Q: What does ML-DFT-r2SCAN give for amorphous Co68Ni18P14 (remark: a learned potential made the glass; the modulus is about 15% above a fully relaxed glass's)?
A: The E is 150 GPa.

Task: estimate the ML-DFT-r2SCAN result for amorphous Co54Fe20Zr26 (remark: a learned potential made the glass; the modulus is about 15% above a fully relaxed glass's).
Answer: E 125 GPa

Task: estimate the ML-r²SCAN+rVV10 result for a-Sc–Si–Ti–Al–O (18.1 at.% Sc, 8.9 at.% Si, 6.6 at.% Ti, 3.3 at.% Al and 63.1 at.% O) (remark: a learned potential made the glass).
Answer: E 113 GPa

Task: estimate the ML-r²SCAN+rVV10 result for a-SiSeS (atomic ratio Si:Se:S = 33:15:52) (remark: a learned potential made the glass).
Answer: E 12.7 GPa

Task: estimate the ML-DFT-r2SCAN result for IrWB metallic glass (atomic ratio Ir:W:B = 76:9:15) (remark: a learned potential made the glass; the modulus is about 15% above a fully relaxed glass's).
Answer: E 183 GPa

Task: estimate the ML-r²SCAN+rVV10 result for a-Y–Nb–La–Al–O (17.9 at.% Y, 8.4 at.% Nb, 6.6 at.% La, 3.7 at.% Al and 63.4 at.% O) (remark: a learned potential made the glass).
Answer: E 102 GPa

Q: What does ML-r²SCAN+rVV10 give for amorphous Ge82Ti18 oxide (remark: a learned potential made the glass)?
A: The E is 46.6 GPa.

Q: What does ML-r²SCAN+rVV10 give for a-Ge–Si–Hf–O (18.3 at.% Ge, 10.3 at.% Si, 4.7 at.% Hf and 66.7 at.% O) (remark: a learned potential made the glass)?
A: The E is 57 GPa.

Task: estimate the ML-r²SCAN+rVV10 result for a-Si–Hf–Mg–La–O (15.1 at.% Si, 10.1 at.% Hf, 5.4 at.% Mg, 5.4 at.% La and 64 at.% O) (remark: a learned potential made the glass).
Answer: E 95 GPa

Q: What does ML-r²SCAN+rVV10 give for a-NbH (atomic ratio Nb:H = 83:17, 2.223 g/cm3) (remark: a learned potential made the glass)?
A: The E is 123 GPa.

Task: estimate the ML-r²SCAN+rVV10 result for amorphous In53La22Si21W4 oxide (remark: a learned potential made the glass).
Answer: E 86 GPa

Task: estimate the ML-r²SCAN+rVV10 result for a-Ga–Hf–O (26.8 at.% Ga, 11 at.% Hf and 62.2 at.% O) (remark: a learned potential made the glass).
Answer: E 122 GPa

Task: estimate the ML-r²SCAN+rVV10 result for a-Si–B–Ba–O–N (28 at.% Si, 8 at.% B, 5.9 at.% Ba, 26.8 at.% O and 31.4 at.% N) (remark: a learned potential made the glass).
Answer: E 101 GPa

Task: estimate the ML-r²SCAN+rVV10 result for amorphous Al60Hf40 oxynitride with 6% N (remark: a learned potential made the glass).
Answer: E 158 GPa

Task: estimate the ML-r²SCAN+rVV10 result for a-Si–P–Mg–K–O (25 at.% Si, 4.5 at.% P, 3.1 at.% Mg, 2.1 at.% K and 65.3 at.% O) (remark: a learned potential made the glass).
Answer: E 57 GPa

Q: What does ML-r²SCAN+rVV10 give for a-Nb–P–O (18.3 at.% Nb, 10.3 at.% P and 71.4 at.% O) (remark: a learned potential made the glass)?
A: The E is 59 GPa.

Task: estimate the ML-r²SCAN+rVV10 result for a-Mg–Ta–O (22.1 at.% Mg, 16 at.% Ta and 62 at.% O) (remark: a learned potential made the glass).
Answer: E 116 GPa

Task: estimate the ML-DFT-r2SCAN result for NbCu metallic glass (atomic ratio Nb:Cu = 74:26) (remark: a learned potential made the glass; the modulus is about 15% above a fully relaxed glass's).
Answer: E 106 GPa

Task: estimate the ML-DFT-r2SCAN result for FeTaAl metallic glass (atomic ratio Fe:Ta:Al = 64:28:8) (remark: a learned potential made the glass; the modulus is about 15% above a fully relaxed glass's).
Answer: E 149 GPa

Task: estimate the ML-r²SCAN+rVV10 result for a-BaAsSe (atomic ratio Ba:As:Se = 32:45:23) (remark: a learned potential made the glass).
Answer: E 29.1 GPa

Task: estimate the ML-r²SCAN+rVV10 result for a-Ti–Mg–O (30.1 at.% Ti, 4.9 at.% Mg and 65 at.% O) (remark: a learned potential made the glass).
Answer: E 124 GPa

Q: What does ML-r²SCAN+rVV10 give for a-AsSbSe (atomic ratio As:Sb:Se = 10:8:82) (remark: a learned potential made the glass)?
A: The E is 13.7 GPa.

Q: What does ML-r²SCAN+rVV10 give for a-Ti–La–Y–O (25.8 at.% Ti, 7 at.% La, 2.1 at.% Y and 65.2 at.% O) (remark: a learned potential made the glass)?
A: The E is 112 GPa.

Q: What does ML-r²SCAN+rVV10 give for a-Sn–Lu–Al–O (22.7 at.% Sn, 9.2 at.% Lu, 3.5 at.% Al and 64.5 at.% O) (remark: a learned potential made the glass)?
A: The E is 127 GPa.